Estimates, from a fitted model

# ML-estimated band gap [eV]; ML-estimated highest optical mode frequency [cm^-1]; ML-estimated volume per atom [Å³]; ML-estimated thermal conductivity κ [W/(m K)]
Cs0.99K0.01TeI3 1.40 168 45.8 0.35
Tb4Ti(TeO)4 0.15 541 21.6 1.6
Sn₀.₉₆Ge₀.₀₄Se 0.85 178 26.7 1.2
tetragonal BaGeP₂ (#122) 1.50 388 25.7 4.5
AsBaInO₅ 3.68 900 15.09 2.6
NNbO₂Pd 1.41 815 11.62 9
GeMnS₄Sr 2.77 422 23.8 1.5
Ag2Al2O3S 2.70 800 14.16 1.3
FMg₅O₉Rh₃ 2.35 669 10.20 5.6
trigonal Tl₂SnAs₁.₅Sb₀.₅S₆ (#147) 1.63 379 25.8 0.58
InCu₀.₈₅K₀.₁₅GeSe₄ 1.51 279 25.8 1.1
Ag₃SbSe₄ 0.71 231 26.0 0.43
bismuth yttrium cobalt oxide (Bi₀.₆₃Y₀.₃₇CoO₃) 1.19 665 11.67 2.6
Li2CuSnS4 1.83 427 20.5 3.0
sodium lead selenide (Na₄PbSe₄) 1.46 232 27.2 0.73
tetragonal thulium chromium iodide (TmCrI₄) (#141) 2.05 227 36.2 0.9
Li2Ga2Ge0.05Si0.95Se6 3.01 462 23.5 1.8
B₂Cs₃O₁₂Ta₃ 4.10 1268 14.27 1.9
Cr1.9La0.1O3 2.98 690 9.86 9
barium silver copper sulfide (Ba₂AgCu₃S₅) 0.89 365 21.0 0.73
cubic cobalt manganese oxide (CoMn₂O₄) (#227) 1.82 655 10.61 5.5
Y3Ta5O15 2.28 800 12.32 6.4
tin indium aluminum selenide (SnInAlSe₄) 1.86 365 27.3 0.68
AsHgRbSe₃ 1.83 278 29.9 0.43
cobalt vanadium oxide (Co₂.₈₅V₀.₁₅O₄) 1.49 693 9.52 8
Zn₀.₇S₀.₅₅Ga₀.₄₅As₀.₃ 1.90 343 20.8 4.1
orthorhombic lanthanum magnesium telluride (La₂MgTe₄) (#62) 1.43 214 33.3 1.0
calcium nickel oxide (Ca₀.₇₇Ni₀.₂₃O) 3.57 512 12.56 7.1
potassium tin hafnium selenide (K₄Sn₀.₆Hf₂.₄Se₁₄) 1.82 277 28.2 0.8
KLuMg₂O₁₆S₄ 7.65 1225 12.87 2.3
GeNb₂Te₄ 0.23 272 26.1 1.4
cesium calcium tin selenide (Cs₂CaSn₂Se₆) 2.05 280 33.6 0.49